Estimates for ideal, clean interfaces

According to surrogate r2SCAN+rVV10, ZrSi$_{2}$(021) (Cmcm) on MnAl(001) (P4/mmm) has an interfacial work of separation of 3.2 J/m2. At the surrogate r2SCAN+rVV10 level, B$_{13}$C$_{2}$(0001) (R$\bar{3}$m) on SrAg$_{5}$(11$\bar{2}$1) (P6/mmm) shows an interfacial work of separation of 2.4 J/m2.